Output of a DFT surrogate:

monoclinic CaRuSb₂Te₆ [Pm, #6], Sb-on-Ru antisite defect | ML-r²SCAN+rVV10 with HSE06 band edges (remark: further charges may be stable) | acceptor level (−/0) above Ev: 0.29 eV
rhombohedral Ca₂MnWO₆ [R3, #146], Mn-site Zn | ML-PBE0 (remark: further charges may be stable) | acceptor level (−/0) above Ev: 3.50 eV
hexagonal Zr₂N₂Se [P6₃/mmc, #194], Zr-site vanadium | ML-HSE06 (remark: further charges may be stable) | acceptor level (−/0) above Ev: 0.66 eV
InSbS [C2/m], Cl on S's site | ML-r²SCAN+rVV10 with HSE06 band edges (remark: further charges may be stable) | acceptor level (−/0) above Ev: 1.20 eV
Rh2O3(II)-type aluminum(III) oxide, O-site Bi | ML-r²SCAN with HSE06 band edges (remark: further charges may be stable) | acceptor level (−/0) above Ev: 4.71 eV
monoclinic Sr₆Pd₅O₁₅ [C2, #5], O-site N | ML-HSE06 (remark: further charges may be stable) | acceptor level (−/0) above Ev: 1.19 eV
monoclinic Lu(SeO₃)F [P2₁/m, #11], Lu-site Zr | ML-r²SCAN with HSE06 band edges (remark: further charges may be stable) | acceptor level (−/0) above Ev: 3.91 eV
CaFe2O4-type BaGd₂O₄, Ba-on-Gd antisite defect | ML-r²SCAN with HSE06 band edges (remark: further charges may be stable) | acceptor level (−/0) above Ev: 0.97 eV